Machine-learning estimates (not first-principles results):

Formula; Space group; Case; Functional; Remark; Result
Sr3SnTeS3; Cm; -; ML-DFT-r2SCAN; -; ΔHf -1.8 eV/atom
InSc₄Se₈; C2/m; -; ML-DFT-r2SCAN; -; ΔHf -1.6 eV/atom
Ti-terminated Mn5Si3-structured Ti₅Si₃(0001) with a Cd(0001) overlayer; -; -; ML-r²SCAN+rVV10; this method failed a lab check; W_sep 2.1 J/m2
TiNi in contact with O-terminated diamond(001); -; -; ML-DFT-r2SCAN; -; γ_int -5.6 J/m2
CrTa₂S₆; C2/m; (401̄) slab; ML-DFT-r2SCAN; -; γ_surf 0.2 J/m2
a-Ti-Si-O-N (cation ratio Ti:Si = 75:25, N/(N+O) = 0.32); -; -; ML-r²SCAN with HSE06's shift; "a learned potential made the glass; this method failed a lab check"; estimated Tauc-plot optical bandgap 3.3 eV
MgZnPtO₄; P4₁22; -; ML-DFT-HSE06; -; estimated band gap Eg 3.5 eV
Pb₇Cr₈SnO₃₂; P1; -; ML-r²SCAN and HSE06; -; optical dielectric constant 4.3
Mo2Cu; Cmcm; (010) surface; ML-DFT-r2SCAN; -; work function Φ 4.6 eV
Sr₂ThO₄; Pbam; -; ML-DFT-r2SCAN; -; elastic shear modulus 50 GPa
Fr₂KLaCl₆; Aea2; (100) slab; ML-r²SCAN+rVV10; -; γ_surf 0.2 J/m2
C-type Pr₂O₃(110) on rhombohedral Ni(112̄0); -; -; ML-r²SCAN+rVV10 with HSE06 band edges; 4f levels left out; band offset VBM(Pr₂O₃) − VBM(Ni) -2.0 eV